Task: estimate the ML-r2SCAN with hybrid band edges result for a film of a-Sc$_{0.6}$Zr$_{0.4}$O$_{1.24}$N$_{0.31}$ on 4H-SiC (remark: a learned potential made the glass; this method failed a lab check).
Answer: barrier height for electrons going from the semiconductor to the insulator 0.1 eV

Task: estimate the ML-r2SCAN with hybrid band edges result for amorphous Ti0.6Hf0.4O2 on 4H-SiC (remark: a learned potential made the glass; this method failed a lab check).
Answer: barrier height for electrons going from the semiconductor to the insulator -0.1 eV

Task: estimate the ML-r2SCAN with hybrid band edges result for a film of a-Si$_{0.7}$Be$_{0.3}$O$_{1.7}$ on ML WS$_{2}$ (remark: a learned potential made the glass; this method failed a lab check).
Answer: barrier height for electrons going from the semiconductor to the insulator 2.8 eV

Task: estimate the ML-r2SCAN with hybrid band edges result for a film of a-Al$_{0.5}$Mg$_{0.5}$O$_{0.76}$N$_{0.33}$ on 4H-SiC (remark: a learned potential made the glass; this method failed a lab check).
Answer: barrier height for electrons going from the semiconductor to the insulator 0.0 eV

Task: estimate the ML-r2SCAN with hybrid band edges result for a film of a-B$_{0.8}$Hf$_{0.2}$O$_{1.6}$ on 4H-SiC (remark: a learned potential made the glass; this method failed a lab check).
Answer: barrier height for electrons going from the semiconductor to the insulator 2.6 eV

Task: estimate the ML-r2SCAN with hybrid band edges result for a film of a-Si$_{0.6}$Ba$_{0.4}$O$_{1.6}$ on 4H-SiC (remark: a learned potential made the glass; this method failed a lab check).
Answer: barrier height for electrons going from the semiconductor to the insulator 1.8 eV

Task: estimate the ML-r2SCAN with hybrid band edges result for a film of a-Y$_{0.7}$Al$_{0.3}$O$_{1.09}$N$_{0.27}$ on InGaSb$_{2}$ (remark: a learned potential made the glass; this method failed a lab check).
Answer: barrier height for electrons going from the semiconductor to the insulator 2.5 eV

Q: What does ML-r2SCAN with hybrid band edges give for amorphous Bi0.9Y0.1O1.5 on 4H-SiC (remark: a learned potential made the glass; this method failed a lab check)?
A: The barrier height for electrons going from the semiconductor to the insulator is -0.7 eV.

Task: estimate the ML-r2SCAN with hybrid band edges result for a film of a-Ta$_{0.6}$P$_{0.4}$O$_{2.5}$ on 4H-SiC (remark: a learned potential made the glass; this method failed a lab check).
Answer: barrier height for electrons going from the semiconductor to the insulator 1.2 eV

Q: What does ML-r2SCAN with hybrid band edges give for a film of a-Mg$_{0.9}$Y$_{0.1}$O$_{1.05}$ on GaN (remark: a learned potential made the glass; this method failed a lab check)?
A: The barrier height for electrons going from the semiconductor to the insulator is 0.9 eV.

Q: What does ML-r2SCAN with hybrid band edges give for amorphous Ta0.8Zr0.2O2.4 on Si3Ge (remark: a learned potential made the glass; this method failed a lab check)?
A: The barrier height for electrons going from the semiconductor to the insulator is 0.9 eV.

Q: What does ML-r2SCAN with hybrid band edges give for a film of a-Ga$_{0.8}$Sn$_{0.2}$O$_{1.6}$ on 4H-SiC (remark: a learned potential made the glass; this method failed a lab check)?
A: The barrier height for electrons going from the semiconductor to the insulator is -1.5 eV.